Machine-learning estimates, not calculations

compound  functional  remark  work of separation [J/m²]
In (001)/ferroelectric orthorhombic ZrO<sub>2</sub> (100) interface  ML-r²SCAN+rVV10  this method failed a lab check: work of separation  0.42
Pb (001)–Sb<sub>2</sub>O<sub>3</sub> (100) interface  ML-r²SCAN+rVV10  this method failed a lab check: a work of adhesion's change between two substrates  0.22
YN (100)/CdSnAs<sub>2</sub> (100) interface  ML-r²SCAN+rVV10  -  0.43
IrO<sub>2</sub> (110)/In (001) interface  ML-r²SCAN+rVV10  -  2.53
YNi<sub>2</sub> (111)/MgBr<sub>2</sub> (0001) interface  ML-r²SCAN+rVV10  this method failed a lab check: work of separation  0.44
P42/mnm V8N(110) on Pm-3m BaSnO3(100)  ML-r²SCAN+rVV10  this method failed a lab check: work of separation  3.55
P-6m2 LiPd(10-10) on I4/mcm W2B(211)  ML-r²SCAN+rVV10  -  3.87
NbIr (101)/TaB (010) interface  ML-r²SCAN+rVV10  -  5.21
Pb (001)–diamond-structured C (001) interface  ML-r²SCAN+rVV10  this method failed its lab check  1.25
LaMg<sub>2</sub> (111)/Ni<sub>3</sub>P (110) interface  ML-r²SCAN+rVV10  -  2.65
TaB<sub>2</sub> (10-11)/Ti<sub>2</sub>GaC (0001) interface  ML-r²SCAN+rVV10  -  4.67
Ga (010)–LiNbO<sub>3</sub> (11−20) interface  ML-r²SCAN+rVV10  this method failed a lab check: a work of adhesion's change between two substrates  0.75
Pd<sub>3</sub>B (001)/LaPt<sub>2</sub> (110) interface  ML-r²SCAN+rVV10  -  2.94
Co(0001) on B-ended VB2(0001) (aluminium diboride structure)  ML-r²SCAN+rVV10  this method has passed no lab check, and failed one on pairs that react  4.88
trigonal GeO<sub>2</sub> (10-10)/CaPtF<sub>6</sub> (01-12) interface  ML-r²SCAN+rVV10  -  1.49
Y<sub>5</sub>Ge<sub>3</sub> (10-10)/Hf (0001) interface  ML-r²SCAN+rVV10  -  3.1
R3m InSe(0001) on Pm-3m TlBr(110)  ML-r²SCAN+rVV10  -  0.26
Hf<sub>3</sub>Si<sub>2</sub> (100)/tetragonal HfO<sub>2</sub> (100) interface  ML-r²SCAN+rVV10  this method failed a lab check: work of separation  2.05
InP (111)B/Cs<sub>2</sub>O (0001) interface  ML-r²SCAN+rVV10  -  0.39
Ca (100)/PbSe (100) interface  ML-r²SCAN+rVV10  this method failed a lab check: work of separation  1.42
VRh<sub>3</sub> (111)/BeO<sub>2</sub>H<sub>2</sub> (101) interface  ML-r²SCAN+rVV10  this method failed a lab check: work of separation  0.82
R-3m PdCoO2(0001) on Pnma HfSi(001)  ML-r²SCAN+rVV10  -  4.85
CaCd<sub>2</sub>P<sub>2</sub> (0001)/RbLuO<sub>2</sub> (10-14) interface  ML-r²SCAN+rVV10  -  0.69
P-3m1 HfTe2(0001) on Pm-3m LaSn3(111)  ML-r²SCAN+rVV10  -  0.54